Approximate values from a learned model for materials that may not exist

ScLuN$_{2}$ (scandium lutetium nitride) in Pmc2$_{1}$, No. 26; ML-GW (G₀W₀@r²SCAN); estimated VBM–CBM gap 2.00 eV
Nb (niobium metal) in Im$\bar{3}$m, No. 229, dilute Ga dopant; ML-r2SCAN; dissolution energy from the elemental solute -0.79 eV
Ru(0001) on top of Ta-terminated Ta$_{2}$AlC(0001) (211 MAX structure); ML-r²SCAN+rVV10 (remark: this method failed a lab check); work of separation W$_{sep}$ 6.12 J/m²
Zr8TaNiBiAs in P-4m2; ML-PBEsol; shear modulus G 46.5 GPa
Sr$_{8}$V$_{6}$O$_{19}$ (strontium vanadium oxide) in P3, No. 143; ML-r²SCAN+U; formation energy -2.93 eV/atom
Ra$_{2}$La$_{2}$Ni$_{3}$H$_{13}$ (radium lanthanum nickel hydride) in Fddd, No. 70; ML-r2SCAN; shear modulus G 30.0 GPa
Mg3In3NiAg7Au2 in P4/mmm; ML-r²SCAN, quasi-harmonic to first order; α$_{V}$/3 at 300 K (r2SCAN) 21.1 ×10⁻⁶ K⁻¹
Ge$_{5}$TeSe$_{4}$ in Cm, No. 8; ML-r²SCAN and r²SCAN+rVV10; ion-clamped dielectric constant 28.8
Mg$_{4}$SnW$_{2}$O$_{12}$ (magnesium tin tungsten oxide) in R$\bar{3}$, No. 148; ML-r2SCAN (remark: without LO-TO splitting); highest-frequency Γ mode without LO–TO splitting 863 1/cm
InPS in Pnma, No. 62, (011) face, from the bulk band edges; ML-HSE06; ionization potential 5.49 eV
antifluorite Mg$_{2}$Si(111) with a tetragonal GeO$_{2}$(100) overlayer; ML-r²SCAN+rVV10 with HSE06 band edges; valence band offset of GeO$_{2}$ with respect to Mg$_{2}$Si -3.86 eV
Mg-Ni-Ag compound Mg$_{6}$NiAg$_{2}$ in P$\bar{6}$2m, No. 189; ML-r2SCAN; formation energy -0.08 eV/atom
MgZnTe$_{2}$ (magnesium zinc telluride) in P$\bar{4}$m2, No. 115; an ML model of an optimally tuned hybrid with spin-orbit coupling; estimated VBM–CBM gap 2.89 eV
Y$_{2}$AgB$_{9}$ (yttrium silver boride) in P4/mmm, No. 123; ML-r2SCAN; formation energy -0.43 eV/atom
ScO(NO3) in I4/m; ML-r²SCAN+rVV10; bulk elastic modulus 57 GPa
Sr2CoTaO6 in Fm-3m, Br on the O site (BrO); ML-HSE06 (remark: further charges may be stable); (0/+1) charge transition level above the VBM 2.73 eV